{"formula": "a-Pb69Te12S19 (at.%)", "xc": "ML-r2SCAN+rVV10", "remark": "a learned potential made the glass", "E_form [eV atom⁻¹]": -0.22}
{"formula": "a-(TiO2)0.83(MgO)0.17", "xc": "ML-r2SCAN+rVV10", "remark": "a learned potential made the glass", "E_form [eV atom⁻¹]": -3.27}
{"formula": "Ni53Co19Ta8B20 amorphous alloy (at.%)", "xc": "ML-DFT (r2SCAN)", "remark": "a learned potential made the glass", "E_form [eV atom⁻¹]": -0.09}
{"formula": "amorphous Ga21Ge2Te77", "xc": "ML-r2SCAN+rVV10", "remark": "a learned potential made the glass", "E_form [eV atom⁻¹]": -0.10}
{"formula": "a-(GeO2)0.78(Lu2O3)0.13(TiO2)0.09", "xc": "ML-r2SCAN+rVV10", "remark": "a learned potential made the glass", "E_form [eV atom⁻¹]": -2.27}
{"formula": "a-Co13Ge43Sb15Te29 (at.%)", "xc": "ML-r2SCAN+rVV10", "remark": "a learned potential made the glass", "E_form [eV atom⁻¹]": 0.03}
{"formula": "a-(SiO2)0.53(TiO2)0.47", "xc": "ML-r2SCAN+rVV10", "remark": "a learned potential made the glass", "E_form [eV atom⁻¹]": -3.09}
{"formula": "a-Fe26Ge30Si44 (at.%)", "xc": "ML-r2SCAN+rVV10", "remark": "a learned potential made the glass", "E_form [eV atom⁻¹]": 0.15}
{"formula": "amorphous Al55Hf23Sc22 oxynitride with 50% N", "xc": "ML-r2SCAN+rVV10", "remark": "a learned potential made the glass", "E_form [eV atom⁻¹]": -2.45}
{"formula": "Co77Na6B17 amorphous alloy (at.%)", "xc": "ML-DFT (r2SCAN)", "remark": "a learned potential made the glass", "E_form [eV atom⁻¹]": 0.11}
{"formula": "a-(SiO2)0.667(Sc2O3)0.273(B2O3)0.06", "xc": "ML-r2SCAN+rVV10", "remark": "a learned potential made the glass", "E_form [eV atom⁻¹]": -3.23}
{"formula": "Ni75Si25 amorphous alloy (at.%, 2.116 g/cm3)", "xc": "ML-r2SCAN+rVV10", "remark": "a learned potential made the glass", "E_form [eV atom⁻¹]": -0.22}